Formula	Space group	Method	Result
RbTaO3	P-3c1	ML-r2SCAN+rVV10	predicted least direct gap 4.25 eV
CdHgGe₂Se₅O₂	P1, #1	ML-r2SCAN+rVV10	hole mass (along c) 1.98 m_e